Surrogate-model predictions

ML-r²SCAN+rVV10 run on cubic YSb (100) on top of rock-salt ThP (100) finished: interfacial work of separation = 0.8 J/m2
ML-r²SCAN+rVV10 run on Fm-3m Ni(111) on P4/mmm SrNb4O6(001) finished: interfacial work of separation = 1.7 J/m2
ML-r²SCAN+rVV10 run on orthorhombic CoB (001) on top of cubic ZrC (100) finished: interfacial work of separation = 3.2 J/m2
ML-r²SCAN+rVV10 run on cubic LaZn (110) on top of orthorhombic Ge₂ON₂ (010) (remark: this method failed a lab check: work of separation) finished: interfacial work of separation = 3.5 J/m2
ML-r²SCAN+rVV10 run on orthorhombic NiSi (111) on top of trigonal Sb₂Te (0001) finished: interfacial work of separation = 1.4 J/m2
ML-r²SCAN+rVV10 run on hexagonal MoS₂ (0001) on top of tetragonal ZnSnP₂ (101) finished: interfacial work of separation = 0.2 J/m2
ML-r²SCAN+rVV10 run on cubic Laves phase ScNi₂ (100) on top of η′-Cu₆Sn₅ (100) finished: interfacial work of separation = 3 J/m2
ML-r²SCAN+rVV10 run on Fm-3m CsF(100) on Fm-3m HoN(100) finished: interfacial work of separation = 0.5 J/m2
ML-r²SCAN+rVV10 run on wurtzite-structured AlN (11−20)–Au (001) interface (remark: this method failed its lab check) finished: interfacial work of separation = 1.5 J/m2
ML-r²SCAN+rVV10 run on rhombohedral GaF₃ (01-12) on top of hexagonal AlN (10-10) finished: interfacial work of separation = 1.7 J/m2
ML-r²SCAN+rVV10 run on cubic TiIr₃ (100) on top of orthorhombic PbBr₂ (001) (remark: this method failed a lab check: work of separation) finished: interfacial work of separation = 1.5 J/m2
ML-r²SCAN+rVV10 run on β-WP₂ (010) on top of tetragonal CsAgO (100) (remark: this method failed a lab check: work of separation) finished: interfacial work of separation = 1 J/m2
ML-r²SCAN+rVV10 run on tetragonal Sn (100) on top of monoclinic Ni₃Sn₄ (001) finished: interfacial work of separation = 1.4 J/m2
ML-r²SCAN+rVV10 run on P63/mmc Tm(10-10) on Cmcm ZrSi2(021) finished: interfacial work of separation = 3.3 J/m2
ML-r²SCAN+rVV10 run on scheelite-structured PbWO₄ (001)–Hf (0001) interface (remark: this method failed a lab check: a work of adhesion's change between two substrates) finished: interfacial work of separation = 2.6 J/m2
ML-r²SCAN+rVV10 run on FeSi-structured CoSi (001)–Cr (110) interface (remark: this method has passed no lab check, and failed one on pairs that react) finished: interfacial work of separation = 4.1 J/m2
ML-r²SCAN+rVV10 run on C15 YRh₂ (100) on top of rock-salt TbAs (100) finished: interfacial work of separation = 2.3 J/m2
ML-r²SCAN+rVV10 run on Pnma Ir2Si(100) on Pm-3m YAg(110) finished: interfacial work of separation = 4.1 J/m2
ML-r²SCAN+rVV10 run on hexagonal Y₅Ge₃ (10-10) on top of TaN (11-20) (P-62m) finished: interfacial work of separation = 3.2 J/m2
ML-r²SCAN+rVV10 run on cubic InP (110) on top of tetragonal K₂MgH₄ (001) finished: interfacial work of separation = 0.4 J/m2
ML-r²SCAN+rVV10 run on tetragonal Ta₃B₂ (111) on top of orthorhombic Sc₂Te₃ (001) (remark: this method failed a lab check: work of separation) finished: interfacial work of separation = 1.7 J/m2
ML-r²SCAN+rVV10 run on tetragonal CuAu (001) on top of orthorhombic NiSi (001) finished: interfacial work of separation = 3.7 J/m2
ML-r²SCAN+rVV10 run on Pm-3m TiRe(111) on Fd-3m SrPd2(111) finished: interfacial work of separation = 2.6 J/m2
ML-r²SCAN+rVV10 run on NaCl-type HoN (100) on top of cubic antiperovskite Ca₃PN (100) finished: interfacial work of separation = 1.2 J/m2